| crystal | symmetry | case | method | surface energy γ [J m-2] |
|---|---|---|---|---|
| VMo9P8 | P4/m | (121) surface | ML-DFT (PBEsol) | 2.01 |